Ba3H6ORu (space group P4/mbm) was studied in ML-r2SCAN meta-GGA, where its ΔH_f equals -0.9 eV/atom.
C4Si3Ti (space group P3m1) was studied in ML-HSE06 hybrid DFT, where its ΔH_f equals -0.3 eV/atom.
MgSe5Si2 (space group C2/c) was studied in ML-r2SCAN+rVV10, where its ΔH_f equals -0.7 eV/atom.
Within ML-r2SCAN meta-GGA, InSbSe4Tl2 (space group R-3m) is found to have a ΔH_f of -0.5 eV/atom.
Ba2BeF2S2 (space group Ibam) was studied in ML-r2SCAN+rVV10, where its ΔH_f equals -2.9 eV/atom.
Within ML-r2SCAN+rVV10, Al5CuTe8 (space group C2) is found to have a ΔH_f of -0.5 eV/atom.
Within ML-r2SCAN meta-GGA, O2VZr6 (space group P-31m) is found to have a ΔH_f of -1.3 eV/atom.
Within ML-r2SCAN+rVV10, ZnBi6FeCa4Te18 (space group P4/n) is found to have a ΔH_f of -0.6 eV/atom.
Within ML-r2SCAN meta-GGA, BiCu5Y2 (space group R-3m) is found to have a ΔH_f of -0.3 eV/atom.
Nb3O6Th (space group R-3) was studied in ML-r2SCAN meta-GGA, where its ΔH_f equals -3.0 eV/atom.
AgP2Se6 (space group C2/c) was studied in ML-r2SCAN+rVV10, where its ΔH_f equals 0.0 eV/atom.
Within ML-r2SCAN+rVV10, Br8K3Na3Sn (space group R-3m) is found to have a ΔH_f of -1.7 eV/atom.
La2Mo2O13Zr3 (space group Pnma) was studied in ML-r2SCAN+U, where its ΔH_f equals -3.3 eV/atom.
Al3Pu(BO3)4 (space group C2) was studied in ML-r2SCAN meta-GGA, where its ΔH_f equals -3.0 eV/atom.
Within ML-r2SCAN meta-GGA, Ag2BiHf (space group P-62m) is found to have a ΔH_f of 0.0 eV/atom.
Within ML-r2SCAN meta-GGA, HfRhPdPt (space group Pmmm) is found to have a ΔH_f of -0.9 eV/atom.